Crystal  Symmetry  Case  Functional  Remark  Result
Li2CaCu2IrO7  Cm  -  ML-HSE06, on the structure from r2SCAN+U  -  electronic permittivity in HSE06 6.59
Ca3MoO6  R-3  -  ML-r²SCAN  -  static permittivity 15.0
amorphous Zr71Y18Hf11 oxide  -  -  ML-r2SCAN+rVV10  a learned potential made the glass  formation energy -3.72 eV/atom
Ir(111) on AlPO4(10−12) (berlinite structure)  -  -  ML-r2SCAN+rVV10  this method failed a lab check  work of separation 0.77 J/m²
Ca3Y2Ge5(170) surface  Cmcm  -  ML-r²SCAN  -  work function 3.18 eV
CaLa2S4  Cmcm  -  ML-r²SCAN  -  static permittivity 20.6
CsHf2(AsO4)3  P4/nbm  -  ML-r²SCAN  -  electronic permittivity 3.23
Sc2HfCo9  R-3m  Co and Hf on each other's sites, charge: 0  ML-r²SCAN  -  energy to exchange two nearby atoms 0.94 eV
Zn3Ga3Os4Pd2  Cmmm  -  ML-r²SCAN  -  energy of formation -0.15 eV/atom
Fr2LuAgF6  Fm-3m  -  ML-r²SCAN  -  shear modulus 15.5 GPa
a-Sb13As12Te75  -  -  ML-r2SCAN+rVV10  a learned potential made the glass  formation energy 0.09 eV/atom
AgK6Se8(10-11) surface  R-3  -  an ML model of the study of adsorption in HSE06+D4 (starting from r2SCAN+rVV10's structures)  -  adsorption energy of S by HSE06+D4 -0.08 eV
Ca2Mg(CO3)3  C2221  -  ML-r²SCAN  -  hole mass 5.4 m_e
Mg3PN  P4/mbm  -  ML-r²SCAN  -  electronic permittivity 7.81
La3NiZn2  Im-3m  -  ML-r²SCAN  -  energy of formation -0.24 eV/atom
a-Ga29Al54Se17  -  -  ML-r²SCAN  a learned potential made the glass  static dielectric constant 15.5
NbAl3RuO8  P21  -  ML-r²SCAN  -  mean electron mass 4.6 m_e
BaAg2AsS4  I222  -  ML-r2SCAN+rVV10  -  bulk modulus 42.6 GPa
Ga3AlO6(10-11) surface  R-3  from the bulk band edges  ML-HSE  -  ionization energy 8.38 eV
Bi16Sc15AsO48  R3  -  ML-r²SCAN  -  predicted band gap 2.82 eV
LuThFeC4  C2/m  -  ML-r²SCAN  -  plasma frequency 1.43 eV
amorphous 45.6TiO2-19.6Na2O-27.8SiO2-7Ta2O5 (mol%)  -  -  an ML model of a learned potential  -  density 3.93 g/cm³
Zn2NdSbO6  R-3  -  ML-r²SCAN  -  mean lattice thermal conductivity with one isotope of each element at 300 K by the Boltzmann equation in r2SCAN 2.80 W/(m K)
ScSb(100)/NiSb(10-10), fit 2  -  -  ML-r2SCAN+rVV10  this method failed a lab check  work of separation 0.80 J/m²